# Output of a DFT surrogate for materials that may not exist (not calculations)

Task: estimate the ML-r2SCAN on a learned potential's paths result for vacancy-mediated Ni self-diffusion in tetragonal nickel orthotitanate (space group P4$_1$22) (ion charge: 2, path: the easiest).
Answer: diffusion energy barrier 0.74 eV

Task: estimate the ML-r2SCAN+rVV10 result for a Bi(0001) contact to single-layer BiOBr.
Answer: rigid work of separation 0.27 J/m^2

Task: estimate the ML-r2SCAN result for trigonal KZr$_2$Cu$_8$Se$_5$S$_4$ (space group P$\bar{3}$m1) (remark: without LO-TO splitting).
Answer: highest Γ-point phonon frequency 351 cm-1

Q: What does ML-RPBE give for a (10$\bar{1}$0)-oriented surface of hexagonal Ti$_3$Re$_2$Si$_3$O (space group P6$_3$/mcm)?
A: The O adsorption energy (RPBE) is -1.46 eV.

Task: estimate the ML-r2SCAN result for a (411)-oriented surface of cubic Cd$_4$B$_6$O$_{13}$ (space group I$\bar{4}$3m).
Answer: DFT-r2SCAN NH$_3$ adsorption energy -1.60 eV

Task: estimate the ML-r2SCAN result for crystalline Au3Ni on amorphous Al2O3 (remark: a learned potential made the glass).
Answer: unrelaxed work of adhesion 0.72 J/m^2

Q: What does ML-r2SCAN give for monoclinic AgNbS$_3$ (space group P2$_1$/m)?
A: The effective mass of electrons is 0.63 m_0.

Q: What does an ML model of a learned potential give for amorphous SiScAlO$_x$N$_y$ (Si:Sc:Al = 51:37:12, O:N = 86:14)?
A: The density is 2.95 g/cc.

Q: What does ML-r2SCAN+rVV10 give for amorphous Hf44Al22Zr19Ba15 oxynitride with 50% N (remark: a learned potential made the glass)?
A: The formation energy E$_f$ is -2.51 eV per atom.

Task: estimate the ML-PBEsol result for tetragonal Ti$_3$Zn$_2$Cu$_3$IrOs (space group I$\bar{4}$m2).
Answer: estimated band gap E$_g$ 0.00 eV

Q: What does ML-r2SCAN give for monoclinic Al$_5$Ga$_{15}$W$_{28}$ (space group Pm)?
A: The B$_0$ is 219 GPa.

Task: estimate the ML-r2SCAN result for orthorhombic Mg$_3$Ag$_5$P$_2$Ru$_{10}$ (space group Pmmm).
Answer: Drude plasma frequency 3.84 eV